Estimated by a model fitted to DFT

Within ML-predicted r2SCAN, Mo migration by the interstitial mechanism in TiO2 (space group P42/mnm) (rutile, charge +4) is found to have a migration barrier of 1.57 eV.

Diffusing C interstitials in charge state +2 in rutile SnO2 was studied in ML-r2SCAN, where its migration barrier equals 1.32 eV.

Within estimated r2SCAN, Re_Ga–V_Ga pair [-1] in β-Ga2O3 is found to have a migration barrier of 3.09 eV.

Diffusing S interstitials in charge state -2 in ZnTe (zinc-blende) was studied in ML-estimated HSE06, where its diffusion barrier equals 1.11 eV.

Fe_Al + V_Al complex in the -1 charge state in Al2O3 (corundum) was studied in ML-estimated r2SCAN, where its migration energy equals 2.79 eV.

Within estimated r2SCAN, Sr_N–V_N pair in rock-salt ZrN is found to have a migration barrier of 3.59 eV.

Within ML-HSE06, interstitial N with charge +3 in LaAlO3 (rhombohedral) is found to have an activation energy for migration of 1.17 eV.

F on interstitial sites carrying total charge +1 in SiC (space group F-43m) (3C) was studied in ML-predicted r2SCAN, where its kinetic barrier to long-range diffusion equals 2.3 eV.

The -2 state of Ni substituting Ca and migrating via a Ca vacancy in CaF2 (space group Fm-3m) (fluorite-type) was studied in ML-estimated HSE06, where its energy barrier for diffusion (excluding formation) equals 1.82 eV.

The Ni interstitial [+2] in In0.5Ga0.5As, with In and Ga in alternate (001) planes (the real alloy is mostly random) was studied in estimated r2SCAN, where its diffusion barrier equals 0.56 eV.

Te on interstitial sites in charge state +2 in GeO2 (space group P42/mnm) (rutile) was studied in ML-HSE06, where its migration barrier equals 1.1 eV.

Within ML-estimated r2SCAN, vacancy-assisted As on O sites (with V_O), q = +1 in La2O3 (space group P-3m1) (hexagonal) is found to have an activation energy for migration of 1.73 eV.

W_Ga–V_Ga pair, q = -2 in GaAs (zinc-blende) was studied in ML-predicted r2SCAN, where its migration barrier equals 2.31 eV.

Ru(i)(+1) in germanium was studied in surrogate r2SCAN, where its migration barrier equals 0.53 eV.

The interstitial Al atom in the +3 charge state in InP (zinc-blende) was studied in estimated r2SCAN, where its migration barrier equals 1.46 eV.

Ru interstitial [+2] in ZrO2 (space group P21/c) (monoclinic) was studied in estimated r2SCAN, where its migration enthalpy equals 3.6 eV.

P on the O site paired with a O vacancy in the +1 charge state in BeO (space group P63mc) (wurtzite) was studied in ML-estimated r2SCAN, where its energy barrier for diffusion (excluding formation) equals 2.99 eV.

Within estimated r2SCAN, Fe(i) in charge state +2 in LiTaO3 (rhombohedral) is found to have a migration barrier of 1.81 eV.

Within ML-predicted r2SCAN, the -1 state of interstitially diffusing Ga in MoS2 (space group P63/mmc) (bulk 2H) is found to have a migration barrier of 1.26 eV.

Within surrogate r2SCAN, the +3 state of Ga on interstitial sites in orthorhombic YF3 is found to have a long-range migration barrier of 1.63 eV.

The Ta interstitial with charge 0 in zinc-blende AlAs was studied in ML-predicted HSE06, where its migration barrier equals 1.92 eV.

Si-site Nb with an adjacent Si vacancy in TiSi2 (space group Fddd) (C54) was studied in ML-r2SCAN, where its migration enthalpy equals 1.62 eV.

Within estimated r2SCAN, Cr in interstitial configuration with charge 0 in zinc-blende ZnSe is found to have a migration barrier of 0.61 eV.

I atom at an interstitial site in the +1 charge state in HfO2 (space group P21/c) (monoclinic) was studied in ML-r2SCAN, where its rate-limiting migration barrier equals 1.74 eV.